formula, functional, shortest nearest-neighbor distance across the interface [Å]
"Pmn21 WTe2(001) on Imma SiB3(100), fit 2", ML-r2SCAN+rVV10, 2.20
cubic V3Sb(111)/fcc Pt(111) junction, ML-r2SCAN+rVV10, 2.41
fluorite-type NiSi2(111)/rock-salt NdN(100) junction, ML-r2SCAN+rVV10, 1.78
L12 NbIr3(100)/hexagonal Mg(0001) junction, ML-r2SCAN+rVV10, 2.61
R3m RbIO3(11-20) on Im-3m Cr(110), ML-r2SCAN+rVV10, 1.93
L12 HfIr3(110)/cubic AlP(110) junction, ML-r2SCAN+rVV10, 2.26
C49 ZrSi2(021)/orthorhombic AlTaO4(010) junction, ML-r2SCAN+rVV10, 1.76
PbFCl-type NdOCl(001)/Td-WTe2(001) junction, ML-r2SCAN+rVV10, 3.56